| formula | functional | remark | energy of formation [eV per atom] |
|---|---|---|---|
| a-Ti0.63Si0.19Nb0.18Ox | ML-r²SCAN+rVV10 | a learned potential made the glass | -3.1 |
| Zr–Al amorphous alloy (65 at.% Zr and 35 at.% Al) | ML-r2SCAN | a learned potential made the glass | -0.2 |